Surrogate-model predictions

Within estimated r2SCAN+rVV10, hexagonal Ru(0001) deposited on orthorhombic Ag2BaSnS4(001) (remark: this method failed a lab check: work of separation) is found to have an interfacial work of separation of 2.29 J m⁻².

Pm-3m PrCd(111) on P-6m2 WN(0001) was studied in estimated r2SCAN+rVV10, where its interfacial work of separation equals 3.91 J m⁻².

Within estimated r2SCAN+rVV10, hexagonal C(0001) deposited on α-W(100) is found to have an interfacial work of separation of 1.72 J m⁻².

Within estimated r2SCAN+rVV10, fluorite-type DyH2(111) deposited on tetragonal Sn(110) is found to have an interfacial work of separation of 1.32 J m⁻².

face-centered cubic Au(100) deposited on cubic MgAu(100) was studied in estimated r2SCAN+rVV10, where its interfacial work of separation equals 2.83 J m⁻².

Within estimated r2SCAN+rVV10, Al3Sc(111) deposited on OsB2(110) (remark: this method has passed no lab check, and failed one on pairs that react) is found to have an interfacial work of separation of 3.28 J m⁻².

TaN(10-10) (P-6m2) deposited on hexagonal MoSe2(0001) was studied in estimated r2SCAN+rVV10 (remark: this method failed a lab check: work of separation), where its interfacial work of separation equals 0.46 J m⁻².

Fm-3m Al(111) on Fm-3m ErAs(100) was studied in estimated r2SCAN+rVV10, where its interfacial work of separation equals 1.12 J m⁻².

hexagonal close-packed Lu(10-10) deposited on tetragonal Hf3Si2(100) was studied in estimated r2SCAN+rVV10, where its interfacial work of separation equals 3.09 J m⁻².

Within estimated r2SCAN+rVV10, Re(0001) on WB(112) (α-MoB structure) (remark: this method has passed no lab check, and failed one on pairs that react) is found to have an interfacial work of separation of 4.99 J m⁻².

Within estimated r2SCAN+rVV10, orthorhombic Mo2C(101) deposited on tetragonal Pt2Si(101) is found to have an interfacial work of separation of 3.4 J m⁻².

Fd-3m HfMo2(111) on Im-3m Ta(110) was studied in estimated r2SCAN+rVV10, where its interfacial work of separation equals 5.72 J m⁻².

Cmcm Hf3AlN(021) on Cmcm Pd3S(001) was studied in estimated r2SCAN+rVV10, where its interfacial work of separation equals 3.91 J m⁻².

Within estimated r2SCAN+rVV10, pyrochlore Bi2Ir2O7(110) deposited on rhombohedral SrZrN2(10-14) (remark: this method failed a lab check: work of separation) is found to have an interfacial work of separation of 2.56 J m⁻².

Within estimated r2SCAN+rVV10, cubic LaB6(111) deposited on cubic CoCr2O4(111) (remark: this method failed a lab check: work of separation) is found to have an interfacial work of separation of 1.49 J m⁻².

orthorhombic Ta5B6(010) deposited on monoclinic Y2Si2O7(110) was studied in estimated r2SCAN+rVV10 (remark: this method failed a lab check: work of separation), where its interfacial work of separation equals 1.49 J m⁻².

Within estimated r2SCAN+rVV10, P-3m1 Sb2Te(0001) on I4/mmm WSi2(110) is found to have an interfacial work of separation of 1.78 J m⁻².

hexagonal TiB2(10-11) deposited on cubic InAs(111)A was studied in estimated r2SCAN+rVV10 (remark: this method failed a lab check: work of separation), where its interfacial work of separation equals 1.47 J m⁻².

Within estimated r2SCAN+rVV10, Pm-3m SrHg(100) on P-6m2 LiPd(10-11) is found to have an interfacial work of separation of 1.69 J m⁻².

trigonal MgCl2(0001) deposited on SnSe(100) (Pnma) was studied in estimated r2SCAN+rVV10, where its interfacial work of separation equals 0.23 J m⁻².

Within estimated r2SCAN+rVV10, Fm-3m ThP(100) on Pnma Pt2Ge3(100) is found to have an interfacial work of separation of 2.13 J m⁻².

La(001) deposited on ZrC(110) was studied in estimated r2SCAN+rVV10 (remark: this method has passed no lab check, and failed one on pairs that react), where its interfacial work of separation equals 3.38 J m⁻².

Within estimated r2SCAN+rVV10, hexagonal Hf(10-11) deposited on NaCl-type ThSe(100) is found to have an interfacial work of separation of 2.07 J m⁻².

Within estimated r2SCAN+rVV10, body-centered cubic V(100) deposited on FeB-type ZrGe(010) is found to have an interfacial work of separation of 3.53 J m⁻².